Machine-learning estimates for real and hypothetical materials:

At the ML-r2SCAN level, Li2AgSiO4 in P42/m (at 300 K) shows an isotopically pure lattice thermal conductivity of 5.3 W/(m K).
According to ML-r2SCAN+rVV10, Ti2N(210) on SrZnF4(001) (remark: this method failed a lab check) has a work of separation of 2.22 J/m².
At the ML-r2SCAN+rVV10 level, RbHoFe3S5 in P-1 (at 300 K) shows an isotopically pure lattice thermal conductivity of 1.33 W/(m K).
At the ML-r2SCAN level, the (20-1) surface of ZnCo4Be3 in Cm shows a surface energy of 2.24 J/m².
At the ML-r2SCAN level, a neutral Li vacancy in ThMoLi4 in Cmmm (Li-rich) shows a defect formation energy of 0.75 eV.
At the ML-HSE06+SOC level, a Ga0.5In0.5As/AlSb0.3125As0.6875 heterostructure on GaAs(001) (remark: this method failed a lab check) shows an electron barrier from the first layer into the second of 0.42 eV.
At the ML-r2SCAN level, Rh2Ir5Ta2 in C2/m shows an estimated band gap of 0.00 eV.
According to ML-r2SCAN, quasi-harmonic to first order, antiperovskite Sc3SnC has a mean linear thermal expansion at 300 K by r2SCAN of 8.4 10⁻⁶/K.
According to ML-r2SCAN+rVV10 with HSE06 band edges, a selenium monovacancy in GaAsSe in Cm (in the growth that favours it most) (remark: further charges may be stable) has a formation energy with Fermi level in mid gap of 1.47 eV.
At the ML-r2SCAN level, Be3Cd3Si2Sn4P12 in I-42m shows an estimated band gap of 1.22 eV.
According to ML-r2SCAN+rVV10, monolayer WSSe (S side down) on Os(10-10) has a unrelaxed work of separation of 1.57 J/m².
At the ML-r2SCAN+rVV10 level, 1L ZrS3/Mg(0001) shows a unrelaxed work of separation of 2.63 J/m².
According to ML-r2SCAN+rVV10, the (150) surface of Be5Sb2Te4 in C2221 has an ionization potential of 5.18 eV.
According to ML-r2SCAN+rVV10 with HSE06 band edges, F-43m GaSb(110) on I-42d CuGaTe2(110) has a valence offset (film less substrate) of 0.38 eV.
At the ML-r2SCAN level, Ta0.4Si0.36Hf0.24O2.2 glass (remark: a learned potential made the glass) shows a static dielectric constant of 10.6.
At the ML-r2SCAN+U+rVV10 level, Rb2TlNpBr6 in Pm shows a mean electron mass of 19.9 electron masses.
According to ML-r2SCAN with HSE06 band edges, vanadium at the indium position in In3GaO6 in R-3 (remark: further charges may be stable) has a transition level above valence band (+1/0) of 2.49 eV.
According to ML-r2SCAN, non-crystalline Al11Fe75Hf9Si5 (remark: a learned potential made the glass) has a density of 7.94 g/cm³.
According to ML-r2SCAN, (Ba,Yb)Ox-inserted amorphous SiO2/HfO2 (inserted cations: 50% Ba, 50% Yb) (remark: a learned potential made the glass; this method failed a lab check; the HfO2 is largely crystalline) has a threshold shift of -0.917 V.
At the ML-r2SCAN and r2SCAN+rVV10 level, H29C25N5O4 in P-3m1 shows a static permittivity of 3.71.
According to ML-r2SCAN, dizirconium carbide in Fd-3m (remark: without LO-TO splitting) has a top optical phonon of 598 cm⁻¹.
According to ML-r2SCAN+rVV10, the (20-1) surface of BiAl(BO3)2 in C2 has an ionization potential of 7.24 eV.
At the ML-r2SCAN level, Hf2In2Ge3 in C2/m shows a plasma frequency of 3.73 eV.
At the ML-HSE06 level, TiSn2W2O10 in Pm shows an estimated band gap of 2.64 eV.
According to ML-r2SCAN, the (101) surface of NiPd6Bi in P4/nmm has a work function of 4.55 eV.
According to ML-r2SCAN+U and HSE06, CoSrF4 in P21/c has an electronic permittivity of 2.23.
At the ML-r2SCAN level, Ba6Nb4Al4O23 in P-1 shows a static permittivity of 29.8.
At the ML-r2SCAN+U and HSE06 level, Co3ZrO5 in P21/c shows an electronic permittivity of 4.69.
At the ML-r2SCAN+rVV10 with HSE06 band edges level, a KBrO3(11-20)/In4Sn3O12(001) stack shows a valence offset (film less substrate) of 0.02 eV.
According to ML-r2SCAN, Ba4SrSc4Hg5 in P4/mmm has a plasma frequency of 2.43 eV.
At the ML-r2SCAN with HSE06 band edges level, N on S's site in Mg2ZnS3 in Cc (remark: further charges may be stable) shows a transition level above valence band (0/-1) of 1.05 eV.
According to ML-r2SCAN and r2SCAN+rVV10, Al2Tl3GaO6 in Cmcm has a static permittivity of 22.5.